{"formula": "Pd-Pb compound Pd5Pb7", "sg": "C2/m, no. 12", "case": "(31-2)-oriented surface", "xc": "ML-RPBE", "RPBE adsorption energy of S [eV]": -0.35}
{"formula": "Ti-Ni-Pd compound TiNiPd", "sg": "C2/m, no. 12", "case": "(31-2)-oriented surface", "xc": "an ML model of the study of adsorption in HSE06 (starting from r²SCAN's structures)", "hybrid-DFT (HSE06) adsorption energy for *C [eV]": 2.10}
{"formula": "Ce2Hf3Fe15Co10P15", "sg": "P-6m2", "case": "(21-32) surface", "xc": "ML-RPBE", "RPBE adsorption energy of H [eV]": -0.83}
{"formula": "Ta2Ni3Sr", "sg": "P4/nmm", "case": "(001) surface", "xc": "ML-RPBE", "RPBE adsorption energy of H [eV]": -0.41}
{"formula": "tantalum vanadium nitride Ta2V2N3", "sg": "R-3m, no. 166", "case": "(10-11)-oriented surface", "xc": "ML-BEEF-vdW, on RPBE's structures", "S adsorption energy (BEEF-vdW) [eV]": -2.90}
{"formula": "Mg-Ag-Zn compound MgAgZn", "sg": "Imma, no. 74", "case": "(121)-oriented surface", "xc": "ML-DFT (r2SCAN)", "sulfur adsorption energy calculated with the r²SCAN functional [eV]": -1.80}
{"formula": "Cu-Ir compound Cu3Ir", "sg": "Pm-3m, no. 221", "case": "(111)-oriented surface", "xc": "ML-DFT (r2SCAN)", "fluorine adsorption energy calculated with the r²SCAN functional [eV]": -0.23}
{"formula": "Ba3GeO4(11-20) surface", "sg": "R3m, no. 160", "xc": "ML-RPBE", "RPBE adsorption energy of N [eV]": 1.22}
{"formula": "Mg-Sn compound Mg5Sn2", "sg": "P42/nmc, no. 137", "case": "(101)-oriented surface", "xc": "ML-RPBE", "RPBE adsorption energy of N [eV]": -0.32}
{"formula": "Nb-Rh-Sn compound Nb12RhSn3", "sg": "Pmmm, no. 47", "case": "(112)-oriented surface", "xc": "ML-RPBE", "RPBE adsorption energy of H [eV]": -0.94}
{"formula": "Ti2VCN2", "sg": "R3m", "case": "(11-20) surface", "xc": "ML-RPBE", "RPBE adsorption energy of O [eV]": -1.32}
{"formula": "CaPrTlNiPt5(20-1) surface", "sg": "P1, no. 1", "xc": "an ML model of the study of adsorption in HSE06+D4 (starting from r²SCAN's structures)", "energy of adsorption of OH from the D4-corrected HSE06 hybrid functional [eV]": -0.95}
{"formula": "Hf6WO6N6(11-20) surface", "sg": "R-3, no. 148", "xc": "an ML model of the study of adsorption in HSE06+D4 (starting from r²SCAN's structures)", "energy of adsorption of NH3 from the D4-corrected HSE06 hybrid functional [eV]": -1.35}
{"formula": "Hf-Zn-Al compound HfZnAl", "sg": "Imma, no. 74", "case": "(101)-oriented surface", "xc": "ML-RPBE", "RPBE adsorption energy of O [eV]": -2.28}
{"formula": "C6H9N3S3", "sg": "P63/m", "case": "(10-10) surface", "xc": "an ML model of the study of adsorption in HSE06 (starting from r²SCAN+rVV10's structures)", "energy of adsorption of CO from the Heyd–Scuseria–Ernzerhof (HSE06) functional [eV]": 0.03}
{"formula": "Hf3Zr9SiPd11(100) surface", "sg": "I4mm, no. 107", "xc": "ML-RPBE", "RPBE adsorption energy of OH [eV]": -1.95}
{"formula": "Ga5Se4Te5(0001) surface", "sg": "R3m, no. 160", "xc": "ML-DFT (r2SCAN)", "fluorine adsorption energy calculated with the r²SCAN functional [eV]": 0.29}
{"formula": "Sc2Fe21Zn6", "sg": "Fm-3m", "case": "(111) surface", "xc": "ML-RPBE", "RPBE adsorption energy of H [eV]": -0.58}
{"formula": "MgCo2Si2Ni6Pt7(100) surface", "sg": "Imm2, no. 44", "xc": "ML-RPBE", "RPBE adsorption energy of S [eV]": -1.63}
{"formula": "Y-Mg-Pd compound Y5Mg4Pd", "sg": "P4/mmm, no. 123", "case": "(001)-oriented surface", "xc": "ML-RPBE", "RPBE adsorption energy of H [eV]": -0.66}
{"formula": "Mg-Zr-Bi compound Mg6ZrBi", "sg": "Amm2, no. 38", "case": "(111)-oriented surface", "xc": "ML-RPBE", "RPBE adsorption energy of H [eV]": -0.48}
{"formula": "Sc2TaC2Br", "sg": "R-3m", "case": "(0001) surface", "xc": "ML-RPBE", "RPBE adsorption energy of H [eV]": -0.42}
{"formula": "potassium manganese scandium sulfide KMnScS3", "sg": "Cmcm, no. 63", "case": "(112)-oriented surface", "xc": "ML-RPBE", "RPBE adsorption energy of O [eV]": 0.72}
{"formula": "Hf14Zr6Ti3Ga3N5(010) surface", "sg": "C2/c, no. 15", "xc": "an ML model of the study of adsorption in HSE06 (starting from r²SCAN's structures)", "hybrid-DFT (HSE06) adsorption energy for *H [eV]": -1.27}
{"formula": "Ir-Au-Ga compound IrAu3Ga8", "sg": "Pm-3m, no. 221", "case": "(111)-oriented surface", "xc": "ML-DFT (r2SCAN)", "oxygen adsorption energy calculated with the r²SCAN functional [eV]": 0.30}
{"formula": "zirconium titanium nitride ZrTi4N4", "sg": "I4/m, no. 87", "case": "(310)-oriented surface", "xc": "ML-DFT (r2SCAN)", "fluorine adsorption energy calculated with the r²SCAN functional [eV]": -2.36}
{"formula": "V-Mo-Cu compound V4MoCu", "sg": "P4/mmm, no. 123", "case": "(112)-oriented surface", "xc": "ML-DFT (r2SCAN)", "hydrogen adsorption energy calculated with the r²SCAN functional [eV]": -1.10}
{"formula": "Mg26ScIn2Sn6Pt3(001) surface", "sg": "Cm, no. 8", "xc": "an ML model of the study of adsorption in HSE06 (starting from r²SCAN's structures)", "hybrid-DFT (HSE06) adsorption energy for *H [eV]": -0.24}
{"formula": "indium gallium arsenide In2GaAs3", "sg": "Pmn21, no. 31", "case": "(010)-oriented surface", "xc": "an ML model of the study of adsorption in HSE06+D4 (starting from r²SCAN+rVV10's structures)", "energy change on oxygen adsorption using the HSE06 hybrid functional with Grimme's D4 dispersion [eV]": 1.55}
{"formula": "iron scandium platinum carbide Fe4ScPt4C", "sg": "P1, no. 1", "case": "(001)-oriented surface", "xc": "ML-DFT (r2SCAN)", "oxygen adsorption energy calculated with the r²SCAN functional [eV]": -0.22}
{"formula": "tantalum zinc boride TaZnB", "sg": "Pnma, no. 62", "case": "(210)-oriented surface", "xc": "ML-RPBE", "RPBE adsorption energy of H [eV]": -0.62}
{"formula": "Zr2AsS2(10-14) surface", "sg": "R-3m, no. 166", "xc": "an ML model of the study of adsorption in HSE06 (starting from r²SCAN+rVV10's structures)", "energy of adsorption of CO from the Heyd–Scuseria–Ernzerhof (HSE06) functional [eV]": -0.60}